Estimates, from a fitted model

For each compound: ML-estimated forbidden gap [eV]; ML-estimated modulus of compression [gigapascals]; ML-estimated static dielectric constant; ML-estimated temperature of fusion [kelvin]
Cs6NaYb7Se14 | 2.03 38.7 11.7 1506
Ba2As1.5Bi0.5Se5 | 1.25 32.6 27.7 1131
Ag2TePdI6Cl2 | 1.39 16.9 9.4 563
KSiTlSe3 | 2.10 18.9 12.5 847
cubic Pb0.9Cu0.1Se (Fm-3m, No. 225) | 0.40 47.7 123 1132
Lu3Sc2P3S15 | 2.40 40.0 10.6 1318
Cs2SnBr2.95F3.05 | 3.54 12.6 6.5 730
In0.2Pb0.8Te | 0.32 39.1 255 1098
Na2Zn3S4 | 3.57 43.0 10.3 1309
cubic Rb2ZrBr6 (Fm-3m, No. 225) | 3.41 13.1 8.5 1019
VCd2AlO6 | 3.14 119 12.1 1401
Sn2SbSe0.1S1.9I3 | 1.60 19.9 36.1 673
Hf3Tl2AgPSe10 | 1.26 36.8 25.5 1173
Na0.3K0.7AsSe2 | 1.92 17.3 12.7 689
CsCeCdO3 | 2.97 61 18.1 1641
KSnN | 1.44 45.8 11.1 966